Calculated results with some random noise added

4H-CSi, interstitial oxygen atom adjacent to a germanium atom occupying a silicon lattice site | approximate HSE06 | Eb for Ge_{Si}[0] + O_{i}[1+] → (Ge_{Si}-O_{i})[1+] (isolated defects minus complex): -0.64 eV
monoclinic HfO2 [P21/c], Al on Hf's site next to Ba on Hf's site | approximate HSE06 (remark: the host may rearrange around Al_Hf–Ba_Hf(-1); the host may rearrange around Ba_Hf(0)) | Eb for Al_{Hf}[1-] + Ba_{Hf}[0] → (Al_{Hf}-Ba_{Hf})[1-] (isolated defects minus complex): 2.03 eV
wurtzite GaN [No. 186], nitrogen self-interstitial adjacent to a tin atom occupying a gallium lattice site | approximate HSE06 | Eb for Sn_{Ga}[1+] + N_{i}[1-] → (Sn_{Ga}-N_{i})[0] (isolated defects minus complex): 0.51 eV
baddeleyite (O2Zr), strontium atom occupying a zirconium lattice site adjacent to a niobium atom occupying a zirconium lattice site | approximate HSE06 (remark: the host may rearrange around Sr_Zr(0)) | Eb for neutral defects (isolated defects minus complex): 2.79 eV
indium gallium zinc oxide InGaZnO4 [No. 10], interstitial hydrogen atom adjacent to a tin atom occupying an indium lattice site, ordered alloy phase | approximate HSE06 (remark: at or just beyond a band edge in HSE06) | (2+/0) defect level above the top of the valence band: 3.26 eV
HfZrO4 [Pc], Sr on Hf's site next to Ta on Hf's site, an ordered alloy | approximate HSE06 (remark: the host may rearrange around Sr_Hf–Ta_Hf(+2); the host may rearrange around Sr_Hf(+1)) | Eb for Sr_{Hf}[1+] + Ta_{Hf}[1+] → (Sr_{Hf}-Ta_{Hf})[2+] (isolated defects minus complex): -0.07 eV
alpha-Al2O3 [R-3c], C on Al's site next to Zr on Al's site | approximate HSE06 (remark: C_Al–Zr_Al(0) has rearranged away from the named sites) | (2+/0) defect level above the top of the valence band: 4.48 eV
β-Ga2O3 [No. 12], Ti_{i} diffusion, 4+ charge state | approximate r²SCAN | migration energy along [0 0 1]: 0.6 eV
β-N4Si3, germanium atom occupying a silicon lattice site adjacent to a germanium atom occupying a silicon lattice site | approximate HSE06 | Eb for Ge_{Si}[0] + Ge_{Si}[0] → (Ge_{Si}-Ge_{Si})[0] (isolated defects minus complex): -0.31 eV
hexagonal La2O3 [No. 164], nitrogen atom occupying an oxygen lattice site adjacent to a nitrogen atom occupying an oxygen lattice site | approximate HSE06 (remark: N_O–N_O(+4) may not be converged; a level of N_O–N_O may be missing) | (4+/3+) defect level above the top of the valence band: 1.51 eV